Rough figures, taken from calculations and perturbed at random.

The short answer is that the approximate r2SCAN migration barrier in all three dimensions for Pd migration by the vacancy mechanism in NiSi2 (Fm-3m, fluorite-type, on Ni's site, paired with a vacancy of Ni) (remark: In r2SCAN the search met a form with two or more host atoms on other elements' sites, 2.0 eV under the path's top) is about 3.45 eV.
For the 2D migration barrier in the (0 0 1) plane of interstitial Fe (Feᵢ) diffusion in hexagonal BN (q=+1, unpaired electrons: 3), approximate r2SCAN yields 0.4 eV.
The short answer is that the approximate r2SCAN migration barrier in all three dimensions for vacancy-mediated vanadium diffusion on the Ni sublattice in fluorite-type NiSi₂ (remark: The search reached its limit of time before it had tried every likely hop, so a lower path is likelier than usual; The final single points moved r2SCAN's barrier by +0.37 eV, so it depends on the k-points, or on which electronic state a run finds; In r2SCAN the search met a form with two or more host atoms on other elements' sites, 2.4 eV under the path's top) is about 2.98 eV.
For interstitial Sb (Sbᵢ) diffusion in fluorite-type CaF₂ (q=-1) (remark: The lowest form's or the saddle's largest moves, in the smaller cell and then in HSE06, add up to over 0.8 Å, so HSE06's value is less sure), the approximate HSE06 migration barrier in all three dimensions is about 0.3 eV.
The entry for Ca migration by the interstitial mechanism in LiTaO3 (R3c, rhombohedral, charge +2) (remark: In r2SCAN the search met a form with two or more host atoms on other elements' sites, 3.2 eV under the path's top) records the approximate r2SCAN migration barrier in all three dimensions as 5.0 eV.
System: diffusion of the B_Al-v_Al complex in wurtzite AlN (q=-3); functional: approximate HSE06; 2D migration barrier in the (0 0 1) plane: 1.58 eV.
